Machine-learning estimates, not calculations

Task: estimate the ML-HSE06 result for Ca on the Hf site next to an extra, interstitial Fe atom in polar orthorhombic HfO2.
Answer: association energy for Ca_Hf(0) + Fe_i(+3) → Ca_Hf–Fe_i(+3) 1.09 eV

Q: What does surrogate HSE06 give for the nearest-neighbour pair of C at an interstitial site and Ni at an interstitial site in rutile TiO2?
A: The binding energy with pair and constituents neutral is 0.63 eV.

Task: estimate the ML-HSE06 result for boron on the gallium site paired with sulfur on the oxygen site in beta-Ga2O3 (C2/m).
Answer: binding energy (positive if they attract) (B_Ga(0) + S_O(+2) → B_Ga–S_O(+2)) 1.08 eV

Task: estimate the ML-predicted HSE06 result for a nearest-neighbor pair of zinc on the lanthanum site and nitrogen in place of one oxygen atom in hexagonal La2O3 (P-3m1).
Answer: complex binding energy for total charge +2 1.85 eV

Task: estimate the estimated HSE06 result for Sc substituting for Ga in the first coordination shell of a single Si atom replacing In in InGaZnO4 (P2/m) (an ordered alloy).
Answer: binding energy (positive if they attract) (Fermi level at mid-gap) 0.17 eV

Task: estimate the estimated HSE06 result for a nearest-neighbor pair of an O_i interstitial and Ta in place of one Al atom in 2H-AlN.
Answer: stabilization energy of the pair in Ta_Al(0) + O_i(-2) → Ta_Al–O_i(-2) 1.02 eV

Q: What does ML-estimated HSE06 give for the Cl_O-N_i complex in θ-Al2O3?
A: The neutral complex dissociation energy is 4.36 eV.

Q: What does ML-HSE06 give for As on O's site next to Sr on Y's site in bixbyite Y2O3?
A: The binding energy of the complex formed via As_O(+1) + Sr_Y(-1) → As_O–Sr_Y(0) is 0.64 eV.

Task: estimate the estimated HSE06 result for As at a Ge site next to interstitial C in diamond-cubic Ge.
Answer: binding energy with the Fermi level at the valence band's top 0.17 eV

Q: What does ML-estimated HSE06 give for a single Cu interstitial adjacent to P occupying one Si site in silicon?
A: The fixed-charge binding energy (q = +2) is -0.46 eV.

Task: estimate the ML-predicted HSE06 result for Hf on the Ga sublattice as a nearest neighbour of substitutional P on the Ga site in hexagonal GaN.
Answer: neutral-state association energy 0.61 eV

Q: What does estimated HSE06 give for the Sc_Ce-Sn_Ce complex in fluorite CeO2?
A: The energy released by the reaction Sc_Ce(+2) + Sn_Ce(0) → Sc_Ce–Sn_Ce(+2) is 0.52 eV.

Task: estimate the ML-estimated HSE06 result for a Sb atom occupying a Si site beside S at a Si site in zinc-blende SiGe (F-43m) (an ordered alloy).
Answer: binding energy of the neutral pair 0.31 eV

Task: estimate the surrogate HSE06 result for interstitial Be directly beside substitutional Zn on the Sn site in rutile SnO2 (P42/mnm).
Answer: binding energy (positive if they attract) (Zn_Sn(-2) + Be_i(+2) → Zn_Sn–Be_i(0)) 2.67 eV

Q: What does ML-HSE06 give for a nearest-neighbor pair of Re in place of one Zr atom and Mn replacing a Hf atom in Hf0.5Zr0.5O2 in hafnia's polar orthorhombic form, with Hf and Zr in alternate (001) planes?
A: The complex binding energy for total charge +2 is 0.78 eV.

Task: estimate the surrogate HSE06 result for the Ta_Ga-W_Ga complex in CuAu-I ordered InGaAs2 (an ordered alloy).
Answer: binding energy (attraction positive) for Ta_Ga(+2) + W_Ga(+1) → Ta_Ga–W_Ga(+3) -0.42 eV

Q: What does ML-estimated HSE06 give for the nearest-neighbour configuration of the In-on-Be substitution and P on the O sublattice in wurtzite BeO?
A: The binding energy (attraction positive) for In_Be(+1) + P_O(+2) → In_Be–P_O(+3) is 0.02 eV.

Task: estimate the ML-HSE06 result for the Ga_O substitutional defect immediately neighbouring W occupying one Al site in rhombohedral LaAlO3.
Answer: energy lowering upon pairing, Ga_O(-2) + W_Al(-1) → Ga_O–W_Al(-3) 1.14 eV

Task: estimate the estimated HSE06 result for a nearest-neighbor pair of an O atom at an interstitial site and a Ti atom occupying a W site in 2H-WSe2.
Answer: complex binding energy for total charge -1 0.39 eV

Q: What does surrogate HSE06 give for K on the Si site paired with La on the Hf site in hafnon (HfSiO4)?
A: The defect-pair binding energy for K_Si(-3) + La_Hf(-1) → K_Si–La_Hf(-4) is -0.65 eV.

Q: What does ML-HSE06 give for the 1NN complex of the H interstitial with Fe substituting for Mo in bulk 2H-MoS2?
A: The binding energy of the pair in charge state -1 is 0.02 eV.

Q: What does ML-predicted HSE06 give for a single N atom replacing C directly beside Zr substituting for Si in 4H-SiC?
A: The pair binding energy at total charge +1 is 0.66 eV.

Q: What does estimated HSE06 give for the first-neighbour pair formed by the O_i defect and one Mn atom in place of a host Zr atom in monoclinic ZrO2 (P21/c)?
A: The fixed-charge binding energy for Mn_Zr(-1) + O_i(-2) → Mn_Zr–O_i(-3) is 0.04 eV.

Task: estimate the ML-predicted HSE06 result for a complex of Br in place of one Se atom and an I atom occupying a Se site in zinc-blende ZnSe (F-43m).
Answer: binding energy at E_F = the conduction band's bottom -0.28 eV